Estimates, from a fitted model

compound | ML-estimated formation energy [eV/atom]
AuCl₆La = -1.5
Li0.54In1.46 = -0.21
Na₃Pd₅ = -0.17
CaFe6N9 = -0.18
B₂Cs₂O₇ = -1.7
Ni₀.₉Pd₀.₁ = -0.03
Ba₄Na₆P₆Si = -0.9
P₀.₉₇Gd₀.₂₅Y₀.₇₅ = -1.8
AuBr₇S = -0.15
Be₁₃TaYb = -0.18
Sc0.2Ga0.8N = -1.0
NaZnN = -0.23
PrPt3 = -0.8
YbSi2 = -0.55
PtBr2 = -0.32
Ag₂Be₃Cl₁₀Pt = -1.2